# Properties predicted by machine learning for possibly hypothetical materials (not simulated directly)

Calculations on Al(100) on a RbLaSe₂(101̄4) substrate, fit 2 with ML-r2SCAN+rVV10 with HSE06 band edges (remark: this method failed a lab check) yield a Schottky barrier height for electrons of 0.98 eV.

With ML-r2SCAN+rVV10 with HSE06 band edges, we obtain for Co₂MnAl(111) on a K₂PdCl₄(100) substrate (remark: this method failed a lab check) a Schottky barrier height for electrons of 0.62 eV.

Calculations on Au(100) on a Ga₇Te₁₀(011̄2) substrate with ML-r2SCAN+rVV10 with HSE06 band edges (remark: this method failed a lab check) yield a Schottky barrier height for electrons of 0.88 eV.

With ML-r2SCAN+rVV10 with HSE06 band edges, we obtain for TbAs(100) on a Ba₃SiO₅(112) substrate (remark: this method failed a lab check; 4f levels left out) a Schottky barrier height for electrons of 3.25 eV.